- amorphous Al77Ni23 oxide: ML-r2SCAN (remark: a learned potential made the glass) DC dielectric constant 9